Estimates, from a fitted model

# ML-estimated Debye θ [K]
SbOs2 287
YMg2Pt9 (No. 194) 265
Mg2Si2AsP3 400
Mn3Fe8Si7 528
EuRhBi 174
Ga3Ge2SbPb3O14 323
Sb4Rh5 272
CsFe2S2 236